Values estimated by a neural network for known or invented materials (not first-principles results).

ML-r²SCAN+rVV10 predicts that the Bi<sub>2</sub>Se<sub>3</sub> monolayer/Zr(0001) interface has an unrelaxed work of separation W<sub>sep</sub> of 5.4 J m-2.
ML-r²SCAN+rVV10 predicts that the HfSe<sub>2</sub> monolayer/TaS<sub>2</sub> interface has an unrelaxed work of separation W<sub>sep</sub> of 0.3 J m-2.
ML-r²SCAN+rVV10 predicts that the ZrS<sub>3</sub> monolayer/Ag(111) interface has an unrelaxed work of separation W<sub>sep</sub> of 0.7 J m-2.
ML-r²SCAN+rVV10 predicts that the GeSe monolayer/Ag(110) interface has an unrelaxed work of separation W<sub>sep</sub> of 1.0 J m-2.
ML-r²SCAN+rVV10 gives the PtTe<sub>2</sub> monolayer/Cd(10-10) interface an unrelaxed work of separation W<sub>sep</sub> of 0.5 J m-2.
ML-r²SCAN+rVV10 gives the WS<sub>2</sub> monolayer/Cu(100) interface an unrelaxed work of separation W<sub>sep</sub> of 0.9 J m-2.
ML-r²SCAN+rVV10 gives monolayer GaTe on Fe(110) an unrelaxed work of separation W<sub>sep</sub> of 1.2 J m-2.
ML-r²SCAN+rVV10 predicts that the Bi<sub>2</sub>Te<sub>3</sub> monolayer/Ru(0001) interface has an unrelaxed work of separation W<sub>sep</sub> of 1.9 J m-2.
ML-r²SCAN+rVV10 predicts that the Bi<sub>2</sub>Te<sub>3</sub> monolayer/Zn(0001) interface has an unrelaxed work of separation W<sub>sep</sub> of 0.5 J m-2.
ML-r²SCAN+rVV10 predicts that the MoSi<sub>2</sub>N<sub>4</sub> monolayer/RuO<sub>2</sub>(110) interface has an unrelaxed work of separation W<sub>sep</sub> of 0.4 J m-2.
ML-r²SCAN+rVV10 gives monolayer SnO on Zr(0001) an unrelaxed work of separation W<sub>sep</sub> of 1.6 J m-2.
ML-r²SCAN+rVV10 predicts that the GaTe monolayer/NiAl(110) interface has an unrelaxed work of separation W<sub>sep</sub> of 0.5 J m-2.
ML-r²SCAN+rVV10 predicts that monolayer PtTe2 on RhTe2 has an unrelaxed work of separation W<sub>sep</sub> of 0.5 J m-2.
ML-r²SCAN+rVV10 gives monolayer phosphorene on Ti2CCl2 an unrelaxed work of separation W<sub>sep</sub> of 0.3 J m-2.
ML-r²SCAN+rVV10 gives monolayer PdSe2 on Pd(111) an unrelaxed work of separation W<sub>sep</sub> of 1.8 J m-2.
ML-r²SCAN+rVV10 gives the HfS<sub>2</sub> monolayer/Al(110) interface an unrelaxed work of separation W<sub>sep</sub> of 0.7 J m-2.
ML-r²SCAN+rVV10 gives the BiOI monolayer/NbC(100) interface an unrelaxed work of separation W<sub>sep</sub> of 0.5 J m-2.
ML-r²SCAN+rVV10 gives the ZrS<sub>2</sub> monolayer/Co(10-10) interface an unrelaxed work of separation W<sub>sep</sub> of 1.8 J m-2.
ML-r²SCAN+rVV10 gives the Bi<sub>2</sub>Te<sub>3</sub> monolayer/Sn(101) interface an unrelaxed work of separation W<sub>sep</sub> of 0.4 J m-2.
ML-r²SCAN+rVV10 predicts that the BiOBr monolayer/Ca<sub>2</sub>N interface has an unrelaxed work of separation W<sub>sep</sub> of 1.6 J m-2.
ML-r²SCAN+rVV10 predicts that monolayer SnO on Ir(110) has an unrelaxed work of separation W<sub>sep</sub> of 3.0 J m-2.
ML-r²SCAN+rVV10 gives the SnO monolayer/V(110) interface an unrelaxed work of separation W<sub>sep</sub> of 1.8 J m-2.
ML-r²SCAN+rVV10 gives the GaSe monolayer/TiTe<sub>2</sub> interface an unrelaxed work of separation W<sub>sep</sub> of 0.2 J m-2.
ML-r²SCAN+rVV10 predicts that the PdS<sub>2</sub> monolayer/NiSi<sub>2</sub>(110) interface has an unrelaxed work of separation W<sub>sep</sub> of 0.7 J m-2.
ML-r²SCAN+rVV10 gives the WSSe monolayer (Se side down)/ZrC(100) interface an unrelaxed work of separation W<sub>sep</sub> of 0.5 J m-2.
ML-r²SCAN+rVV10 gives the PdS<sub>2</sub> monolayer/Ni(100) interface an unrelaxed work of separation W<sub>sep</sub> of 2.7 J m-2.
ML-r²SCAN+rVV10 predicts that the α-In<sub>2</sub>Se<sub>3</sub> monolayer (tetrahedral In down)/TiC(100) interface has an unrelaxed work of separation W<sub>sep</sub> of 0.3 J m-2.
ML-r²SCAN+rVV10 predicts that the PbI<sub>2</sub> monolayer/Sb(01-12) interface has an unrelaxed work of separation W<sub>sep</sub> of 0.2 J m-2.
ML-r²SCAN+rVV10 predicts that the SnS<sub>2</sub> monolayer/TaSe<sub>2</sub> interface has an unrelaxed work of separation W<sub>sep</sub> of 0.2 J m-2.
ML-r²SCAN+rVV10 predicts that monolayer InSe on NiAl(110) has an unrelaxed work of separation W<sub>sep</sub> of 0.4 J m-2.
ML-r²SCAN+rVV10 gives the HfS<sub>2</sub> monolayer/Ag(100) interface an unrelaxed work of separation W<sub>sep</sub> of 0.8 J m-2.
ML-r²SCAN+rVV10 predicts that the PdSe<sub>2</sub> monolayer/Ti<sub>3</sub>C<sub>2</sub>Cl<sub>2</sub> interface has an unrelaxed work of separation W<sub>sep</sub> of 0.2 J m-2.